Neural-network predictions for materials that may not exist (not calculations)

| Formula | Theory | Remark | avg. CN of cations |
|---|---|---|---|
| melt-quenched amorphous Si0.72Al0.28O0.572N0.858 | ML-r2SCAN+rVV10 | a learned potential made the glass | 4.06 |
| melt-quenched amorphous 76.9ZrO2·9.9Al2O3·13.2TiO2 | ML-r2SCAN+rVV10 | a learned potential made the glass | 6.13 |
| amorphous Zn40Sb39Sn21 oxide | ML-r2SCAN+rVV10 | a learned potential made the glass | 5.16 |
| melt-quenched amorphous 46Al2O3·49.6SiO2·4.4ZrO2 | ML-r2SCAN+rVV10 | a learned potential made the glass | 4.38 |
| amorphous Si62La32Ti6 oxide | ML-r2SCAN+rVV10 | a learned potential made the glass | 5.05 |
| melt-quenched amorphous 76.8SiO2·8.1Al2O3·15.1TiO2 | ML-r2SCAN+rVV10 | a learned potential made the glass | 4.09 |
| melt-quenched amorphous 58.5SiO2·19P2O5·17B2O3·5.4BaO | ML-r2SCAN+rVV10 | a learned potential made the glass | 3.96 |
| melt-quenched amorphous 87.9GeO2·7.1ZnO·4ZrO2·1In2O3 | ML-r2SCAN+rVV10 | a learned potential made the glass | 4.20 |
| melt-quenched amorphous 41.9Al2O3·38.7TiO2·19.4Nb2O5 | ML-r2SCAN+rVV10 | a learned potential made the glass | 5.15 |
| melt-quenched amorphous Si0.75Mg0.25O1.251N0.333 | ML-r2SCAN+rVV10 | a learned potential made the glass | 4.15 |
| melt-quenched amorphous La0.57Zr0.43O1.247N0.312 | ML-r2SCAN+rVV10 | a learned potential made the glass | 6.16 |
| melt-quenched amorphous 78.5La2O3·8.4Al2O3·13.1ZrO2 | ML-r2SCAN+rVV10 | a learned potential made the glass | 6.26 |
| melt-quenched amorphous 49.2Nb2O5·41.3ZrO2·9.5Ta2O5 | ML-r2SCAN+rVV10 | a learned potential made the glass | 5.85 |
| melt-quenched amorphous 76Al2O3·24Sc2O3 | ML-r2SCAN+rVV10 | a learned potential made the glass | 4.88 |
| melt-quenched amorphous Zr0.81Hf0.19O1.263N0.491 | ML-r2SCAN+rVV10 | a learned potential made the glass | 6.20 |
| amorphous Si41Al40La19 oxide | ML-r2SCAN+rVV10 | a learned potential made the glass | 4.73 |
| melt-quenched amorphous 51.3Ta2O5·29.1SiO2·14.5Nb2O5·5.1Al2O3 | ML-r2SCAN+rVV10 | a learned potential made the glass | 5.18 |
| melt-quenched amorphous 48.8ZrO2·22Al2O3·19.5HfO2·9.8BaO | ML-r2SCAN+rVV10 | a learned potential made the glass | 5.89 |
| melt-quenched amorphous Si0.77Zr0.23O1.769N0.154 | ML-r2SCAN+rVV10 | a learned potential made the glass | 4.32 |
| melt-quenched amorphous Hf0.7Al0.3O0.705N0.763 | ML-r2SCAN+rVV10 | a learned potential made the glass | 5.37 |
| melt-quenched amorphous 63Ta2O5·31.9TiO2·5Y2O3 | ML-r2SCAN+rVV10 | a learned potential made the glass | 5.71 |
| melt-quenched amorphous 52MgO·32SiO2·16ZrO2 | ML-r2SCAN+rVV10 | a learned potential made the glass | 4.84 |
| melt-quenched amorphous 43SnO2·40ZnO·17MgO | ML-r2SCAN+rVV10 | a learned potential made the glass | 5.12 |
| melt-quenched amorphous Si0.78La0.15B0.07O0.499N0.927 | ML-r2SCAN+rVV10 | a learned potential made the glass | 4.34 |